Surrogate-model predictions for possibly hypothetical materials (not calculations):

Calculations on cubic lanthanum(100) covered by γ′-Cu3Al(100) with ML-r2SCAN+rVV10 yield a contact potential of 2.09 eV.
With ML-r2SCAN+U and HSE06, we obtain for PaNiCa2O6 (C2/m) a strongest infrared line of 440 cm-1.
Calculations on In4ZrHf (P4/mmm) with ML-r²SCAN yield a permittivity at 633 nm (ε2) of 23.5.
With ML-r²SCAN, we obtain for a neutral v_V center in VTi3N5 (Cm) (V-rich) a change of net moment of 0.67 μB.